TaNpK2O6 [Fm-3m]
functional: ML-r2SCAN
electron effective mass: 3.5 m_e

gallium fluoride [R-3c]
functional: ML-r2SCAN+U
electron effective mass: 0.51 m_e

Ca4Sr2Ra2Te7Se [P2/m]
functional: ML-r2SCAN+rVV10
electron effective mass: 0.40 m_e

AlMn3RbO8 [Cm]
functional: ML-r2SCAN+U
electron effective mass: 6.5 m_e